Predictions of a model fitted to DFT for known or invented materials (not calculations)

1. SrCu₂Zn (P6₃/mmc): ML-r2SCAN meta-GGA R at λ = 550 nm 64.9 %
2. PrRh₂Al (Pnma): ML-r2SCAN meta-GGA R at λ = 550 nm 56.0 %
3. NbCuZn₄ (P6/mmm): ML-r2SCAN meta-GGA R at λ = 550 nm 42.1 %
4. Fe₃Cu₃GePt₆ (R3m): ML-r2SCAN meta-GGA R at λ = 550 nm 57.9 %
5. Sr₂BaPaO₆ (Cmcm): ML-r2SCAN meta-GGA R at λ = 550 nm 6.1 %
6. YNiGa₂Al₂ (Cmcm): ML-r2SCAN meta-GGA R at λ = 550 nm 58.0 %
7. Ti₃Ga₄Fe₃B₁₂ (Cmmm): ML-r2SCAN meta-GGA R at λ = 550 nm 50.9 %
8. Sc₆Ag₅Au (Cmmm): ML-r2SCAN meta-GGA R at λ = 550 nm 33.1 %
9. Zn₄RhGa (I4/mcm): ML-r2SCAN meta-GGA R at λ = 550 nm 52.4 %
10. BaCuSe₂ (Cmcm): ML-r2SCAN meta-GGA R at λ = 550 nm 17.9 %
11. Y₂Pd₃H₉ (P4mm): ML-r2SCAN meta-GGA R at λ = 550 nm 25.4 %
12. La6FeTl2 (C2/m): ML-r2SCAN+rVV10 R at λ = 550 nm 56.6 %
13. Ca₄Zn₇InGe₆Pd₂ (P4̄m2): ML-r2SCAN meta-GGA R at λ = 550 nm 48.3 %
14. Ti₃Nb₂Os₅ (R3̄m): ML-r2SCAN meta-GGA R at λ = 550 nm 57.2 %
15. LaYSbSe (R3m): ML-r2SCAN+rVV10 R at λ = 550 nm 30.9 %
16. La4RhTaSe2 (P2/m): ML-r2SCAN+rVV10 R at λ = 550 nm 38.1 %
17. CoSn₂Si₂ (P1): ML-r2SCAN meta-GGA R at λ = 550 nm 55.3 %
18. Sc₃Pt₂Pd₃ (P6̄2m): ML-r2SCAN meta-GGA R at λ = 550 nm 48.2 %
19. Sc₃TiB₇ (Cmcm): ML-r2SCAN meta-GGA R at λ = 550 nm 42.5 %
20. Sr2Pd3Si5 (Ibam): ML-r2SCAN meta-GGA R at λ = 550 nm 49.8 %
21. Zr3NiIr2ZnGa2 (Amm2): ML-r2SCAN meta-GGA R at λ = 550 nm 55.0 %
22. MnPt₆As (P4/mmm): ML-r2SCAN meta-GGA R at λ = 550 nm 60.7 %
23. MgHf₂Se (Fm3̄m): ML-r2SCAN meta-GGA R at λ = 550 nm 50.5 %
24. Co₄NiRhIr₂ (P4/mmm): ML-r2SCAN meta-GGA R at λ = 550 nm 65.8 %
25. Zr5Ta (P63/m): ML-r2SCAN meta-GGA R at λ = 550 nm 58.8 %
26. CoTi₆N₃ (P2₁/m): ML-r2SCAN meta-GGA R at λ = 550 nm 48.8 %
27. SrPdP (I4₁md): ML-r2SCAN meta-GGA R at λ = 550 nm 42.9 %
28. Ba₉Hf₆Zr₅Al₂₀ (P4/mmm): ML-r2SCAN meta-GGA R at λ = 550 nm 51.8 %
29. MgHf6Zn (P4/mmm): ML-r2SCAN meta-GGA R at λ = 550 nm 59.1 %
30. Zr4Au (P2/c): ML-r2SCAN meta-GGA R at λ = 550 nm 59.5 %
31. Hf₄SbAsGe₂ (P6̄m2): ML-r2SCAN meta-GGA R at λ = 550 nm 45.9 %
32. CoNi₅Pt₂ (C2/m): ML-r2SCAN meta-GGA R at λ = 550 nm 68.8 %